Surrogate-model predictions

Within ML-r2SCAN+rVV10, P4mm BaTiO3(210) on Pm-3m CsAu(110) is found to have a work of separation of 0.8 J/m².
Fd-3m Si(100) on I-42m Cu2HgSiTe4(001) was studied in ML-r2SCAN+rVV10, where its work of separation equals 1.2 J/m².